Within ML-r²SCAN+rVV10, Im-3m Nb(100) on P21/m Zn3Mo2O9(001) (remark: this method failed a lab check) is found to have a work of separation of 2.96 J/m². Within ML-r²SCAN+rVV10, Cmcm V2B3(010) grown on P4/nmm LaOF(100) (remark: this method failed a lab check) is found to have a work of separation of 1.54 J/m². Within ML-r²SCAN+rVV10, P4/nmm HfSiS(001) grown on F-43m InP(110) (remark: this method failed a lab check) is found to have a work of separation of 0.29 J/m². I4/mcm W5Si3(110) on R-3m NaRhO2(10-14) was studied in ML-r²SCAN+rVV10 (remark: this method failed a lab check), where its work of separation equals 2.92 J/m².